# Learned estimates of DFT results for known or invented materials (not calculations)

ML-HSE06 predicts that substitutional Ba on the Cd site in AgCd2GaSe4 [I-42m, No. 121] (remark: further charges may be stable) has a transition level above valence band (+1/0) of 0.05 eV.

ML-HSE06 predicts that interstitial O in Ba3WO6 [P-4m2, No. 115] (remark: further charges may be stable) has a transition level above valence band (+1/0) of 1.06 eV.

ML-HSE06 predicts that Au on Si's site in GaSiPSe [R3m] (remark: further charges may be stable) has a transition level above valence band (+1/0) of 0.03 eV.

ML-PBE0 predicts that substitutional vanadium on the Mg site in MgO [Fm-3m, No. 225] (remark: further charges may be stable) has a transition level above valence band (+1/0) of 4.49 eV.

ML-r²SCAN with HSE06 band edges gives substitutional F on the O site in Mg2TiO4 [P4122, No. 91] (remark: further charges may be stable) a transition level above valence band (+1/0) of 4.08 eV.

ML-r²SCAN with HSE06 band edges predicts that interstitial O in LuMoO4I [C2/m, No. 12] (remark: further charges may be stable) has a transition level above valence band (+1/0) of 0.22 eV.

ML-HSE06 predicts that Se on Te's site in Sb2Te2S [R-3m] (remark: further charges may be stable) has a transition level above valence band (+1/0) of 0.01 eV.

ML-r²SCAN with HSE06 band edges gives substitutional C on the N site in MgSiN2 [Pna21, No. 33] (remark: further charges may be stable) a transition level above valence band (+1/0) of 0.87 eV.

ML-r²SCAN with HSE06 band edges predicts that N on Y's site in YInN2 [Fd-3m] (remark: further charges may be stable) has a transition level above valence band (+1/0) of 1.14 eV.

ML-PBE0 gives substitutional Li on the Ga site in Ga2O3 [C2/m, No. 12] (remark: further charges may be stable) a transition level above valence band (+1/0) of 1.33 eV.

ML-r²SCAN with HSE06 band edges predicts that Si on B's site in BaAl2O(BO3)2 [R32] (remark: further charges may be stable) has a transition level above valence band (+1/0) of 3.16 eV.

ML-HSE06 predicts that a N vacancy in CaMoN3 [P1, No. 1] (remark: further charges may be stable) has a transition level above valence band (+1/0) of 1.18 eV.

ML-HSE06 predicts that Co on a lattice site in Ge [Fd-3m, No. 227] (remark: further charges may be stable) has a transition level above valence band (+1/0) of 0.01 eV.

ML-r²SCAN with HSE06 band edges gives substitutional Se on the Hf site in MgHfPd2Sb2 [I-42d, No. 122] (remark: further charges may be stable) a transition level above valence band (+1/0) of 0.20 eV.

ML-r²SCAN+rVV10 with HSE06 band edges predicts that substitutional Cl on the S site in GeS2 [P42/nmc, No. 137] (remark: further charges may be stable) has a transition level above valence band (+1/0) of 1.35 eV.

ML-r²SCAN+rVV10 with HSE06 band edges gives antisite As on the Ga sublattice in GaAl2As3 [Cc, No. 9] (remark: further charges may be stable) a transition level above valence band (+1/0) of 0.99 eV.

ML-HSE06 gives Er on Ba's site in BaMg2Sb2 [P-3m1] (remark: further charges may be stable; 4f levels left out) a transition level above valence band (+1/0) of 1.37 eV.

ML-HSE06 gives a Tl vacancy in Tl2SiF6 [R-3m, No. 166] (remark: further charges may be stable) a transition level above valence band (+1/0) of 0.84 eV.

ML-r²SCAN with HSE06 band edges predicts that an O vacancy in YAsO4 [I41/amd, No. 141] (remark: further charges may be stable) has a transition level above valence band (+1/0) of 1.86 eV.

ML-r²SCAN with HSE06 band edges predicts that an O vacancy in EuP5O14 [P21/c, No. 14] (remark: further charges may be stable) has a transition level above valence band (+1/0) of 1.82 eV.

ML-HSE06 gives substitutional Cl on the O site in Zn2TiO4 [P4322, No. 95] (remark: further charges may be stable) a transition level above valence band (+1/0) of 3.58 eV.

ML-HSE06 predicts that La on Ca's site in Sn2CaO3 [P-3m1] (remark: further charges may be stable) has a transition level above valence band (+1/0) of 1.32 eV.

ML-HSE06 gives antisite Ge on the Ga sublattice in Ga2GeSe [I-42d, No. 122] (remark: further charges may be stable) a transition level above valence band (+1/0) of 1.17 eV.